Surrogate-model predictions

Ag on Zn's site next to Sb on Zn's site in wurtzite ZnO was studied in ML-estimated HSE06, where its binding energy (positive if they attract) (Ag_Zn(-1) + Sb_Zn(+1) → Ag_Zn–Sb_Zn(0)) equals 0.68 eV. Within ML-HSE06, the nearest-neighbour pair of N substituting for B and Sr occupying one B site in h-BN (space group P63/mmc) (remark: shallow levels aren't counted) is found to have an energy of the +2/+1 transition above the valence band top of 0.46 eV. Within ML-HSE06, In at a Hf site beside Be replacing a Hf atom in polar orthorhombic HfO2 is found to have a binding energy in the neutral charge state of 1.26 eV. A Li interstitial beside a C interstitial in cubic ZnSe was studied in ML-HSE06, where its neutral-state association energy equals 1.49 eV.